Machine-learning estimates, not calculations

{"formula": "HfO2", "case": "Si_i in charge state +2, monoclinic", "xc": "estimated HSE06", "migration barrier [eV]": 2.65}